tetragonal InTlS2 (I4cm, no. 108), (310) face / an ML model of the study of adsorption in HSE06 (starting from r2SCAN's structures) / adsorption energy of Cl by HSE06: 0.2 eV
amorphous SiO2/HfO2 with an oxide layer of 75% Ga and 25% Lu / ML-r2SCAN meta-GGA (remark: a learned potential made the glass; this method failed a lab check; the HfO2 is largely crystalline) / threshold shift: 0.03 V
a-In7Ta93 / ML-r2SCAN+rVV10 (remark: a learned potential made the glass) / formation energy: 0.2 eV/atom
monoclinic NSF (P21, no. 4) / ML-r2SCAN and r2SCAN+rVV10 / electronic permittivity: 2.8
non-crystalline Nb0.74Y0.26O2.24 / ML-r2SCAN+rVV10 (remark: a learned potential made the glass) / formation energy: -3.1 eV/atom
monoclinic VCaSiO5 (P21/c, no. 14) / ML-r2SCAN meta-GGA / formation energy: -3.1 eV per atom
NiRh6Al5 (Cmmm), neutral Rh vacancy, Rh-rich / ML-r2SCAN meta-GGA / formation energy: 2.2 eV
non-crystalline S47Se34Si19 / ML-r2SCAN+D3 (remark: a learned potential made the glass) / formation energy: -0.3 eV/atom
amorphous SiO2/HfO2 with an oxide layer of 50% Li and 50% Ta / ML-r2SCAN meta-GGA (remark: a learned potential made the glass; this method failed a lab check; the HfO2 is largely crystalline) / threshold shift: -0.63 V
kesterite ZnAg2SiSe4, substitutional Rh impurity at the Si site (Rh_Si) / ML-r2SCAN with HSE06 band edges (remark: further charges may be stable) / transition level above valence band (+1/0): 0.6 eV
Dy2Ti5P6O28 (R-3) / ML-r2SCAN meta-GGA / formation energy: -3.0 eV per atom
trigonal Ti2Mg7 (P-3m1, no. 164) / ML-r2SCAN meta-GGA / bulk modulus: 49 GPa
orthorhombic Tb6Fe2Co6Si3Ni (Pmmm, no. 47) / ML-DFT (PBEsol) / phonon-limited resistivity at 300 K: 84 μΩ cm
GeO2(100) [P42/mnm]/Bi2O2Se(103) [I4/mmm] interface / ML-r2SCAN+rVV10 with HSE06 band edges / valence offset (film less substrate): -3.0 eV
Gd2GeO4(CO3) (P-1) / ML-r2SCAN meta-GGA / hole mass: 7 m_e
trigonal NiCo2MnCa2As2P2 (P3m1, no. 156) / ML-r2SCAN meta-GGA / plasma frequency: 3.1 eV